## In(101) on a V2C(111) substrate
ML-r2SCAN+rVV10 results
remark: this method failed a lab check
work of separation: 2.43 J m-2